SnSr2Se2S2 in P21/m
functional: ML-r2SCAN+rVV10
electron effective mass: 0.4 electron masses

BiCa2Na3O6 in P-1
functional: ML-r2SCAN
predicted band gap: 2.3 eV

InAuCu2 in Fdd2
functional: ML-r2SCAN, quasi-harmonic to first order
mean linear thermal expansion at 300 K by r2SCAN: 20 10⁻⁶/K

Mg10HgTe2Se9 in C2, temperature: 300
functional: ML-r2SCAN+rVV10
mean lattice thermal conductivity with one isotope of each element at 300 K by the Boltzmann equation in r2SCAN: 3 W/(m K)

LaPd3 on Si(111)
functional: ML-r2SCAN with HSE06 band edges
remark: this method failed a lab check
electron barrier: 0.6 eV

Ru2Si(010) on AlGaAs2(100) [zincblende (110)]
functional: ML-r2SCAN+rVV10
remark: this method failed a lab check
work of separation: 2.6 J/m²

SrCd2Cu3Ru2O12 in Amm2
functional: ML-PBEsol
phonon-limited resistivity at 300 K: 102 μΩ cm

(SOF3)(VF4) in R3m, (10-17) surface
functional: ML-r2SCAN+rVV10
ionization energy: 9.2 eV

glassy Se0.82Ge0.15In0.03
functional: ML-r2SCAN
remark: a learned potential made the glass
static dielectric constant: 9

PtIrEr in Pnma, neutral Pt vacancy defect (Vac_Pt), μ_Pt at the Pt-rich limit
functional: ML-r2SCAN
formation energy: 2.1 eV

Al5NaTe8 in P-42m, 300 K
functional: ML-r2SCAN+rVV10
isotopically pure lattice thermal conductivity: 2.6 W/(m K)

Im-3m Nb(110) on Fm-3m Co(110), fit 3
functional: ML-r2SCAN+rVV10
remark: this method failed a lab check
work of separation: 4.7 J/m²

CsV(SeCN)3 in P21/c, neutral N vacancy, N-rich
functional: ML-r2SCAN
formation energy: 2.8 eV

glassy Te0.68S0.16Ge0.09P0.07
functional: ML-r2SCAN with HSE06's shift
remark: a learned potential made the glass; this method failed a lab check
predicted Tauc gap: 0.7 eV

AsTeSe2 in P1
functional: ML-r2SCAN+rVV10
hole mass: 1.0 m_e

ZrKLiBr6 in P-31c
functional: ML-r2SCAN+rVV10
electron effective mass: 9 electron masses

In2Zn5Al4 in Pmn21
functional: ML-r2SCAN
formation energy: 0.1 eV per atom

Rh2Pt3AgCu9Se16 in C2, (10-1) face
functional: an ML model of the study of adsorption in HSE06+D4 (starting from r2SCAN's structures)
adsorption energy of OH by HSE06+D4: 0.6 eV

glassy TiGeOx (Ti:Ge = 84:16)
functional: ML-r2SCAN+rVV10
remark: a learned potential made the glass
formation energy: -3.0 eV/atom

glassy Bi0.66Si0.21Nb0.13O1.73
functional: ML-r2SCAN with HSE06's shift
remark: a learned potential made the glass; this method failed a lab check
predicted Tauc gap: 3.7 eV

glassy Ti0.72Nb0.17Ga0.11O2.03
functional: ML-r2SCAN with HSE06's shift
remark: a learned potential made the glass; this method failed a lab check
predicted Tauc gap: 4.1 eV

C16H15N5O in Pm
functional: ML-r2SCAN
formation energy: 0.0 eV per atom

Ta (tantalum) in Im-3m, single bismuth impurity atom
functional: ML-r2SCAN
heat of solution from its element: 0.7 eV

Bi3NbK4Te8 in P63/mmc
functional: ML-r2SCAN and r2SCAN+rVV10
static dielectric constant: 29